Surrogate-model predictions

| Formula | Functional | Remark | Work of separation [J/m^2] |
|---|---|---|---|
| C2/m ZnV2O6(001) on Cmce KO(111) | surrogate r2SCAN+rVV10 | - | 0.3 |
| Fm-3m SrF2(110)/F-43m NbFeSb(110) interface | surrogate r2SCAN+rVV10 | - | 0.9 |
| P4/mmm MnPd(110)/Fm-3m Cu(111) interface | surrogate r2SCAN+rVV10 | - | 3 |
| Pm-3n Mo3Si(110) on I-42d CdSnP2(110) | surrogate r2SCAN+rVV10 | this method failed a lab check: work of separation | 3.3 |
| P4/mmm TaRu(110)/Pbam Ru5Si3(010) interface | surrogate r2SCAN+rVV10 | - | 5 |
| Fd-3m YIr2(110)/Pnma GdAlO3(001) interface | surrogate r2SCAN+rVV10 | this method failed a lab check: work of separation | 1.9 |
| I4/m Nb5Te4(100)/Pm-3n Nb3Sn(110) interface | surrogate r2SCAN+rVV10 | - | 1.9 |
| R-3m PtCoO2(0001) on Cmcm CaAg(111) | surrogate r2SCAN+rVV10 | - | 4.3 |
| P63mc AlN(10-10) on R-3m Ba3Nb2O8(0001) | surrogate r2SCAN+rVV10 | - | 1.8 |
| P63/mmc Nb2AlC(0001) on Cmc21 HfGeTe4(010) | surrogate r2SCAN+rVV10 | this method failed a lab check: work of separation | 2.6 |
| Immm V3B4(001)/P-3m1 HfS2(0001) interface | surrogate r2SCAN+rVV10 | this method failed a lab check: work of separation | 1.8 |
| R-3m KTbS2(0001) on I41/amd TbVO4(100) | surrogate r2SCAN+rVV10 | - | 0.3 |
| Fm-3m TaN(100)/I4/mmm TaNi2(110) interface | surrogate r2SCAN+rVV10 | - | 3.2 |
| Fd-3m HfMo2(100) on P63/mmc Ho(10-10) | surrogate r2SCAN+rVV10 | - | 3.6 |
| ThO2(110)–Au(111) interface | surrogate r2SCAN+rVV10 | this method failed a lab check: a work of adhesion's change between two substrates | 0.9 |
| P63/mmc Ti3Al(10-10)/I41md NbAs(001) interface | surrogate r2SCAN+rVV10 | - | 4.4 |